At the ML-DFT-HSE06 level, V3Ca3Sr2O13 (space group P-1, triclinic) shows an estimated band gap including spin-orbit coupling of 4.08 eV.
At the ML-DFT-r2SCAN level, Nb3Zn3Mo3Rh19 (space group Cm) shows a N(EF) of 0.657 per eV per atom.
At the ML-DFT-r2SCAN level, Pt3CaAs (space group P4/nmm, tetragonal) shows a constant-volume specific heat capacity at 298 K of 0.172 J g⁻¹ K⁻¹.
According to ML-DFT-r2SCAN, Ag4Ta3ScB4 (space group Cmcm, orthorhombic) has an ε″(633 nm) of 19.5.